# Surrogate-model predictions for materials that may not exist

Formula  Method  Remark  Reversible work of separation per unit interface area [J/m^2]
Lu2CCl2 homobilayer  ML-r²SCAN+rVV10  this method failed a lab check  0.24
MnCoTe4 homobilayer  ML-r²SCAN+rVV10  this method failed a lab check  0.51
CdTeSe3 homobilayer  ML-r²SCAN+rVV10  this method failed a lab check  0.34
LiC2N2H2Se2Cl homobilayer  ML-r²SCAN+rVV10  this method failed a lab check  0.29